Surrogate-model predictions

| Compound | Space group | Case | Method | Remark | Result |
|---|---|---|---|---|---|
| monoclinic zirconium oxide | - | (Mg_{Zr}–C_{i}) defect complex | surrogate DFT-HSE06 | - | complex binding energy (positive if bound) for Fermi level in the middle of the gap 3.07 eV |
| 4H-carborundum | - | tantalum hopping between interstitial positions, q = +1 | ML-predicted DFT-r2SCAN | - | migration barrier 2.2 eV |
| fluorite-type cobalt disilicide | - | diffusion of cobalt-site lithium via cobalt vacancies | estimated DFT-r2SCAN | - | migration barrier 2.68 eV |
| α-quartz silicon dioxide | P3221, trigonal | (Na_{Si}–Cu_{i}) defect complex | ML-DFT-HSE06 | shallow levels aren't counted | ε(3+/2+) − Ev 0.01 eV |
| zinc-blende gallium(III) arsenide | - | selenium-on-arsenic substitution neighboring vanadium at an interstitial site | surrogate DFT-HSE06 | - | complex binding energy (positive if bound) for neutral defects 0.36 eV |
| wurtzite GaN | P63mc | Fe on Ga's site next to Zr on Ga's site | ML-predicted DFT-HSE06 | - | complex binding energy (positive if bound) for Fe_{Ga}′ + Zr_{Ga}^• ⇌ (Fe_{Ga}-Zr_{Ga})^× 0.71 eV |
| diamond cubic elemental silicon | - | (B_{Si}–F_{Si}) defect complex | surrogate DFT-HSE06 | shallow levels aren't counted | ε(1+/0) − Ev 0.75 eV |
| monoclinic hafnium dioxide | P21/c, monoclinic | (Si_{Hf}–C_{i}) defect complex | ML-predicted DFT-HSE06 | shallow levels aren't counted | ε(4+/2+) − Ev 2.6 eV |
| wurtzite beryllia | - | diffusion of beryllium-site titanium via beryllium vacancies, q = -2 | ML-DFT-r2SCAN | - | migration barrier 2.28 eV |
| ordered Hf0.5Zr0.5O2 | Pc, monoclinic | (Zn_{Hf}–H_{i}) defect complex, atomically ordered alloy | ML-predicted DFT-HSE06 | - | complex binding energy (positive if bound) for Zn_{Hf}^• + H_{i}^• ⇌ (Zn_{Hf}-H_{i})^•• 0.47 eV |
| cubic Y2O3 | Ia-3 | Si on Y's site next to interstitial Li | estimated DFT-HSE06 | shallow levels aren't counted | ε(2+/0) − Ev 4.38 eV |
| theta-aluminium oxide | - | (Te_{O}–Ni_{i}) defect complex | ML-estimated DFT-HSE06 | - | complex binding energy (positive if bound) for Fermi level at the valence band maximum -2.01 eV |
| α-quartz germanium oxide | - | boron hopping between interstitial positions, q = +3 | estimated DFT-r2SCAN | - | migration barrier 0.83 eV |
| MoS2 | P63/mmc | P migration by the interstitial mechanism, bulk 2H, charge -1 | estimated DFT-r2SCAN | - | migration barrier 0.96 eV |
| monoclinic gallia | - | (Na_{Ga}–Li_{i}) defect complex | ML-estimated DFT-HSE06 | shallow levels aren't counted | ε(1+/0) − Ev 0.83 eV |
| alpha-germanium | - | (Mg_{Ge}–Li_{i}) defect complex | surrogate DFT-HSE06 | - | complex binding energy (positive if bound) for Mg_{Ge}′′ + Li_{i}^• ⇌ (Mg_{Ge}-Li_{i})′ 0.71 eV |